Estimated by a model fitted to DFT

Interstitial manganese next to interstitial oxygen in m-hafnium oxide was studied in surrogate HSE06 hybrid DFT, where its binding energy (positive means attraction) for neutral defects equals 2.79 eV.

Phosphorus incorporated on the silicon sublattice next to interstitial carbon in beta-silicon nitride was studied in ML-predicted HSE06 hybrid DFT, where its binding energy (positive means attraction) for (P_Si–C_i)[+2] formed from P_Si[+1] + C_i[+1] equals -0.45 eV.